Machine-learning estimates, not calculations

With ML-estimated r2SCAN+rVV10, we obtain for MgGeN2(010) deposited on LaFeO3(100) a work of separation of 1.7 J m-2.
With ML-estimated r2SCAN+rVV10, we obtain for R-3c Al2O3(01-12) on P21/m HfS3(001) a work of separation of 0.4 J m-2.
Calculations on VN(100) deposited on Ba2MgWO6(100) with ML-estimated r2SCAN+rVV10 (remark: this method failed a lab check: work of separation) yield a work of separation of 2.4 J m-2.
Calculations on I4/m Ti5Te4(110) on Pm-3m ErMg(110) with ML-estimated r2SCAN+rVV10 yield a work of separation of 1.5 J m-2.
Calculations on ε-GaSe(0001) deposited on Ca3VN3(001) with ML-estimated r2SCAN+rVV10 yield a work of separation of 0.6 J m-2.
Calculations on NdSe(100) deposited on PdTe(10-10) with ML-estimated r2SCAN+rVV10 yield a work of separation of 1.2 J m-2.
With ML-estimated r2SCAN+rVV10, we obtain for YbIn(110) deposited on Ta6S(10-1) a work of separation of 2.5 J m-2.
With ML-estimated r2SCAN+rVV10, we obtain for LaP(100) deposited on BaTe(100) a work of separation of 0.5 J m-2.
Calculations on I41/amd Sn(100) on Pm-3n V3Si(100) with ML-estimated r2SCAN+rVV10 yield a work of separation of 2.6 J m-2.
With ML-estimated r2SCAN+rVV10, we obtain for LaPb3(100) deposited on Ac(111) a work of separation of 1.8 J m-2.
Calculations on LiRhO2(10-14) deposited on SiO2(100) [I-42d] with ML-estimated r2SCAN+rVV10 yield a work of separation of 1.3 J m-2.
Calculations on Fm-3m Co2MnSn(110) on Fd-3m NdMg2(110) with ML-estimated r2SCAN+rVV10 yield a work of separation of 2.6 J m-2.
Calculations on TiSi2(010) [Cmcm] deposited on Hf2S(0001) with ML-estimated r2SCAN+rVV10 yield a work of separation of 4.4 J m-2.
Calculations on NbB(001) deposited on AuSn(0001) with ML-estimated r2SCAN+rVV10 yield a work of separation of 2.7 J m-2.
Calculations on P-6m2 MoP(0001) on Fd-3m YPt2(111) with ML-estimated r2SCAN+rVV10 yield a work of separation of 4.3 J m-2.
With ML-estimated r2SCAN+rVV10, we obtain for Ru7B3(10-10) deposited on CaTi2O4(001) a work of separation of 2.7 J m-2.
With ML-estimated r2SCAN+rVV10, we obtain for Zn(0001) deposited on Ni2Si(101) a work of separation of 2.5 J m-2.
Calculations on I4/mcm Hf2Ge(211) on P4/nmm BaHI(001) with ML-estimated r2SCAN+rVV10 (remark: this method failed a lab check: work of separation) yield a work of separation of 0.5 J m-2.
With ML-estimated r2SCAN+rVV10, we obtain for ThN(100) deposited on Pt2Si(100) a work of separation of 2.7 J m-2.
Calculations on PtSn(10-10) deposited on PdHg(110) with ML-estimated r2SCAN+rVV10 yield a work of separation of 1.7 J m-2.
Calculations on the interface between Be(0001) and C-terminated Ti3AlC(001) with ML-estimated r2SCAN+rVV10 (remark: this method has passed no lab check, and failed one on pairs that react) yield a work of separation of 3 J m-2.
With ML-estimated r2SCAN+rVV10, we obtain for CuAu3(111) deposited on Hf3Al3C5(0001) a work of separation of 3.2 J m-2.
With ML-estimated r2SCAN+rVV10, we obtain for TaIr3(100) deposited on Sc5Si3(10-10) a work of separation of 5.2 J m-2.
Calculations on NbIr3(110) deposited on Ni3P(110) with ML-estimated r2SCAN+rVV10 yield a work of separation of 3.8 J m-2.
Calculations on Fd-3m LuIr2(111) on Pn-3m Ag2O(110) with ML-estimated r2SCAN+rVV10 (remark: this method failed a lab check: work of separation) yield a work of separation of 4.2 J m-2.
Calculations on Ti2AlN(0001) deposited on NbRh3(110) with ML-estimated r2SCAN+rVV10 yield a work of separation of 5.3 J m-2.
Calculations on the interface between Pt(111) and NiSi2(110) with ML-estimated r2SCAN+rVV10 (remark: this method has passed no lab check, and failed one on pairs that react) yield a work of separation of 4.2 J m-2.
With ML-estimated r2SCAN+rVV10, we obtain for SrY2O4(001) deposited on CsN3(101) a work of separation of 0.8 J m-2.
Calculations on P4/nmm LaCuOS(001) on Pnnm In4Se3(100) with ML-estimated r2SCAN+rVV10 yield a work of separation of 1.2 J m-2.
Calculations on FePt(101) deposited on Ta5Si3(110) with ML-estimated r2SCAN+rVV10 yield a work of separation of 4.2 J m-2.
Calculations on SrPd2(100) deposited on KH(100) with ML-estimated r2SCAN+rVV10 (remark: this method failed a lab check: work of separation) yield a work of separation of 1.1 J m-2.
With ML-estimated r2SCAN+rVV10, we obtain for TaTe2(20-1) deposited on 1T'-MoTe2(001) a work of separation of 0.3 J m-2.